Estimates, from a fitted model

For each compound: ML-estimated hardness H [GPa]; ML-estimated linear expansion coefficient [10⁻⁶ K⁻¹]
Er₂Sn₂Te₇ is 1.68 13.5
Fe₀.₃Co₀.₇Si₂ is 11.0 9.7
RbSe₄Ru (space group P2/c, No. 13) is 1.66 24.3
Ta₀.₉Re₀.₁ is 4.19 6.7
LiLaAl2 is 2.92 16.0
Ga2.7Ge0.3Fe is 6.3 15.2
Er0.6Hf0.4 is 1.34 9.8
Os₀.₈Ru₀.₂ is 6.0 5.1
YbBi₂Se₂I₅ is 0.78 21.2
Sc₂W₄O₁₁ is 11.4 6.3
Lu₃SbO₇ is 11.8 8.7
Pt₅.₅Rh₀.₅ is 0.89 9.0
As2Pd5 is 3.42 14.0
Dy₂Ti₂Al₂Te₃S₇ is 2.47 14.2
Y₂Re₃Si₇ is 10.7 8.4
Hf₀.₈₈B₀.₂₂Rh is 10.1 8.4
Zn₆In₅ is 1.31 26.8
Al₉CuPt₁₀ is 6.5 11.9
SmGa₆ is 3.46 16.6
Ag₂CdGe₀.₁Sn₀.₉S₄ is 1.67 5.0
Fe₄Pd is 3.06 11.5
PbB₃ is 9.6 7.8
C₅HfNbTiVZr is 27.9 7.8
Ta0.1Ti0.82Al1.0152Ga0.0648 is 4.29 11.0